Predictions of a model fitted to DFT for materials that may not exist (not simulated directly).

Within ML-r²SCAN, the (110) surface of K2TiO3 in Cmcm is found to have an ionization energy of 3.80 eV.

Within ML-r²SCAN, amorphous Fe67Co23B10 (remark: a learned potential made the glass; the modulus is about 15% above a fully relaxed glass's) is found to have a Young's modulus of 159 GPa.

Within ML-HSE06, Rb2Mo2O7 in C2/c, No. 15 is found to have an estimated band gap of 5.49 eV.

Within ML-r2SCAN+rVV10, Na2LiV2PdO10 in C2/c, No. 15 is found to have a hole mass of 7.3 m_e.

Sr2NbAl3 in P6/mmm, No. 191 was studied in ML-r²SCAN, where its phonon-limited resistivity at 300 K equals 51 μΩ cm.

Within ML-r2SCAN+rVV10 with HSE06 band edges, Te_Ca in Ca2TeSe in Pmmn, No. 59 (remark: further charges may be stable) is found to have a transition level above valence band (+1/0) of 0.50 eV.

Al8Sn7O24(SbO3)F in P1 was studied in ML-HSE06, where its formation energy equals -2.29 eV/atom.

Within ML-r2SCAN with HSE06 band edges, Li_i in In3PO4 in P63, No. 173 (at the chemical potential limit most favorable to the defect) (remark: further charges may be stable) is found to have a formation energy with Fermi level in mid gap of 1.45 eV.

Within an ML model of a learned potential, amorphous As77Mg18Ti5 oxide is found to have a density of 3.53 g/cm³.

MgRhGe in Pnma, No. 62 was studied in ML-r²SCAN, where its bulk modulus equals 123 GPa.

amorphous Nb0.9Ga0.1O2.4 on GaN was studied in ML-r2SCAN with hybrid band edges (remark: a learned potential made the glass; this method failed a lab check), where its electron barrier equals 0.83 eV.

Within ML-r²SCAN, Mg2Au8Zn in Immm, No. 71 is found to have a plasma frequency of 6.45 eV.